Estimates for ideal, clean interfaces

I4/mcm CoSn₂ (110)/Pnma BeAl₂O₄ (100) interface / ML-r2SCAN+rVV10 (remark: this method failed a lab check: work of separation) / ideal work of separation: 1.53 J m⁻²
Fm3̄m SrCl₂ (111)/I4/mmm Th₂N₂Te (102) interface / ML-r2SCAN+rVV10 / ideal work of separation: 0.35 J m⁻²
Pmmn RuB₂ (001)/R3̄m RbLuO₂ (0001) interface / ML-r2SCAN+rVV10 (remark: this method failed a lab check: work of separation) / ideal work of separation: 0.47 J m⁻²
F4̄3m GaAs (100)/P3̄m1 MgBe₂N₂ (101̄1) interface / ML-r2SCAN+rVV10 / ideal work of separation: 0.61 J m⁻²
P2₁/m NbSe₃ (001)/P4/nmm ZrS (001) interface / ML-r2SCAN+rVV10 / ideal work of separation: 0.59 J m⁻²
F-43m HoAuSn(110) on P42/mnm SnO2(110) / ML-r2SCAN+rVV10 / ideal work of separation: 2.29 J m⁻²
P6₃/mmc Mg (101̄1)/Pm3̄m HfIr₃ (100) interface / ML-r2SCAN+rVV10 / ideal work of separation: 3.86 J m⁻²
C2/c Pd₅B₂ (100)/Cmc2₁ Ge₂ON₂ (100) interface / ML-r2SCAN+rVV10 (remark: this method failed a lab check: work of separation) / ideal work of separation: 3.03 J m⁻²
Fd3̄m YNi₂ (110)/C2/m TaSb₂ (101̄) interface / ML-r2SCAN+rVV10 / ideal work of separation: 2.41 J m⁻²
Mg (0001) in contact with Si₂N₂O (010) (sinoite structure) / ML-r2SCAN+rVV10 (remark: this method failed its lab check) / ideal work of separation: 1.73 J m⁻²
P63/mmc TiSe(10-10) on C2/m MgMoO4(110) / ML-r2SCAN+rVV10 (remark: this method failed a lab check: work of separation) / ideal work of separation: 0.22 J m⁻²
Fm3̄m Cu (110)/I4/mmm Th₂N₂Te (103) interface / ML-r2SCAN+rVV10 (remark: this method failed a lab check: work of separation) / ideal work of separation: 1.56 J m⁻²
P63/mmc MnSb(10-10) on Pm-3m FeRh(111) / ML-r2SCAN+rVV10 / ideal work of separation: 2.97 J m⁻²
P3̄m1 ZrTe₂ (0001)/P6₃/mcm Sc₅Si₃ (0001) interface / ML-r2SCAN+rVV10 / ideal work of separation: 1.63 J m⁻²
I4/mmm Gd2BiO2(101) on I-42d CdSnAs2(101) / ML-r2SCAN+rVV10 (remark: this method failed a lab check: work of separation) / ideal work of separation: 0.72 J m⁻²
P6₃/mmc Sr (101̄1)/P6/mmm ThNi₂ (101̄0) interface / ML-r2SCAN+rVV10 / ideal work of separation: 2.44 J m⁻²
P6̄2m TaN (112̄0)/I4/mmm Sr₂TiO₄ (001) interface / ML-r2SCAN+rVV10 (remark: this method failed a lab check: work of separation) / ideal work of separation: 0.8 J m⁻²
Pm3̄m Ni₃Si (111)/P6/mmm MgB₂ (101̄1) interface / ML-r2SCAN+rVV10 / ideal work of separation: 3.61 J m⁻²
Pd (001) in contact with BeAl₂O₄ (100) (olivine structure) / ML-r2SCAN+rVV10 (remark: this method failed a lab check: a work of adhesion's change between two substrates) / ideal work of separation: 1.73 J m⁻²
P6₃mc CuI (112̄0)/R3̄m BaTiF₆ (101̄0) interface / ML-r2SCAN+rVV10 / ideal work of separation: 0.23 J m⁻²
P6₃/mmc Zr (0001)/P6̄m2 ZrTe (101̄1) interface / ML-r2SCAN+rVV10 / ideal work of separation: 2.75 J m⁻²
CoAl(110) on TaN-ended TaN(10−11) (tungsten carbide structure) / ML-r2SCAN+rVV10 (remark: this method has passed no lab check, and failed one on pairs that react) / ideal work of separation: 3.42 J m⁻²
Pm-3m CoAl(110) on P2/c YTaO4(001) / ML-r2SCAN+rVV10 (remark: this method failed a lab check: work of separation) / ideal work of separation: 1.02 J m⁻²
Fm3̄m Pb (110)/C2/c Pd₅B₂ (201) interface / ML-r2SCAN+rVV10 / ideal work of separation: 2.25 J m⁻²